Machine-learning estimates, not calculations

We ran ML-estimated r²SCAN+rVV10 on Al4C3 (0001) (R-3m) grown on ZrSiO4 (100) (I4_1/amd) and found that its work of separation is 1.08 J/m².
When Fddd TiGe2(010) on Pa-3 PdAs2(111) is calculated with ML-estimated r²SCAN+rVV10, the work of separation is 2.11 J/m².
We ran ML-estimated r²SCAN+rVV10 on Fd-3m PrMg2(110) on I4/m Ba2CaWO6(112) (remark: this method failed a lab check: work of separation) and found that its work of separation is 2.07 J/m².
When Fm-3m ScAs(100) on Aem2 Bi2TeO5(100) is calculated with ML-estimated r²SCAN+rVV10 (remark: this method failed a lab check: work of separation), the work of separation is 0.94 J/m².